I4/mmm In(110) on Pa-3 PtP2(100)
functional: ML-r2SCAN+rVV10 with HSE06 band edges
remark: this method failed a lab check
barrier height ΦBn: 1.0 eV

monoclinic C3H7N3O4S in P2_1/c
functional: ML-r2SCAN+rVV10
estimated bandgap: 4.6 eV

GaPd in Pm-3m, (221) surface
functional: ML-r2SCAN meta-GGA
work function Φ: 4.6 eV

YNbO4 in I41/amd, interstitial H
functional: ML-DD-RSH-CAM
remark: further charges may be stable
ε(+1/0) − Ev: 5.2 eV

monoclinic La2CoIrO6 in P2_1/c
functional: ML-PBEsol+U
low-frequency dielectric constant: 23

rhombohedral ordered Sn0.9375Ge0.0625Te2 in R-3m
functional: ML-r2SCANh
formation enthalpy: -0.2 eV atom⁻¹

monoclinic Ti5ZrC6 in P2/m, single Ti ↔ Zr site swap, charge: 0
functional: ML-r2SCAN meta-GGA
E_f (close antisite pair): -0.1 eV

monoclinic K4Ga3Bi3S13 in P2_1/m, S-on-Ga antisite (S_Ga)
functional: ML-DD-RSH-CAM
remark: further charges may be stable
ε(0/-1) − Ev: 1.3 eV

tetragonal Ni6RhAl in I4_1/amd, (001)-oriented surface
functional: ML-r2SCAN meta-GGA
surface energy per unit area: 2.4 J/m²

Co4Y3CrSe8 in P-4
functional: ML-r2SCAN meta-GGA
formation enthalpy: -1.1 eV atom⁻¹

tetragonal PrRhIn5 in P4/mmm, (212)-oriented surface
functional: ML-BEEF-vdW, on RPBE's structures
energy of adsorption Ead of nitrogen at the BEEF-vdW level: 0.4 eV

cubic Mg5Zr3Mn2Ir10 in Fm-3m
functional: ML-r2SCAN meta-GGA
plasma frequency ωp: 3.7 eV